# Machine-learning estimates for possibly hypothetical materials (not simulated directly)

Formula; Space group; Functional; Plasma frequency [eV]
CaGe2RhZn; #119; ML-r²SCAN; 4.58
InPPd3; #1; ML-r²SCAN; 3.19
AuLa4Pd; #15; ML-r²SCAN; 2.25
AgSnSe2 (silver tin diselenide); #166; ML-r²SCAN; 4.67
Ge9Sb3MoRh9; R-3m; ML-r²SCAN; 3.19
B3CFe2Mn2; #6; ML-r²SCAN; 2.72
Ga4Nb2Sc; #139; ML-r²SCAN; 3.60
Bi3Co20S2Sc5; #99; ML-r²SCAN; 2.33
Sr9Zr2Fe12SiGe13; R-3; ML-r²SCAN; 1.00
AuMnPd4; #216; ML-r²SCAN; 4.56
B10NbScTa2Tm; #164; ML-r²SCAN; 4.74
Ba4Sb8Zn; #25; ML-r2SCAN+rVV10; 2.94